The (01-15) surface plane of WZrO<sub>4</sub> in R-3m was studied in ML-r2SCAN+U, where its E<sub>vac</sub> − E<sub>VBM</sub> equals 5.14 eV.
Within ML-r2SCAN+D4, a neutral Se monovacancy in Zn<sub>2</sub>Mg<sub>6</sub>BaSe<sub>9</sub> in P1 (Se-rich growth conditions) is found to have a formation energy of 3.73 eV.
PuLiCs<sub>2</sub>Cl<sub>6</sub> in Fm-3m was studied in ML-r2SCAN+rVV10, where its CBM effective mass equals 21.6 mₑ.
A neutral B monovacancy in CoY<sub>3</sub>B<sub>7</sub> in Cmcm (B-rich growth conditions) was studied in ML-r2SCAN, where its formation energy equals 1.95 eV.
Within ML-r2SCAN+rVV10 with HSE06 band edges, P-4m2 InGaP2(100) [zincblende (110)] on P3121 AlPO4(10-10) is found to have a ΔE<sub>v</sub> (film relative to the substrate) of 5.03 eV.
Within ML-r2SCAN, titanite-type TaAlCaO<sub>5</sub> is found to have an estimated bandgap of 4.50 eV.
scandium diboride/diamond (001) was studied in ML-r2SCAN with HSE06 band edges (remark: this method failed a lab check), where its n-type Schottky barrier equals 4.09 eV.
Within ML-r2SCAN, Ac<sub>2</sub>ZnCu<sub>2</sub>O<sub>6</sub> in P2<sub>1</sub>/c is found to have a heat of formation of -2.22 eV/atom.
GaHfRu<sub>2</sub> in Fm-3m was studied in ML-r2SCAN, where its G-modulus equals 86 GPa.
Within ML-r2SCAN+rVV10 with HSE06 band edges, Pm-3m potassium magnesium fluoride (110)/Pm-3m strontium zirconate (110) is found to have a ΔE<sub>v</sub> (film relative to the substrate) of -3.35 eV.
Substitutional Gd on the W site in W<sub>2</sub>InRbO<sub>8</sub> in P-3m1 was studied in ML-r2SCAN with HSE06 band edges (remark: further charges may be stable; 4f levels left out), where its E(0/−1) - E<sub>VBM</sub> equals 2.91 eV.
Within ML-r2SCAN+U, Pu<sub>2</sub>YO<sub>7</sub> in P2<sub>1</sub>/m is found to have a CBM effective mass of 4.3 mₑ.